Approximate values from a learned model (not calculations):

ML-r2SCAN meta-GGA gives Sc3Au2Ga (space group P4/mmm, tetragonal) an imaginary part of the interband dielectric function at 5 eV of 8.6.
ML-r2SCAN meta-GGA predicts that BaRuTeO6 (space group P312) has a gap to the next-higher conduction band in the same spin channel of 0.04 eV.
ML-r2SCAN+rVV10 gives NaH2F3 (space group Pnma) an effective mass of holes in the c direction of 15.0 mₑ.
ML-r2SCAN meta-GGA gives Na3Sr6Cd3AsO13 (space group P-1, triclinic) a maximum ω_LO(Γ) of 624 cm⁻¹.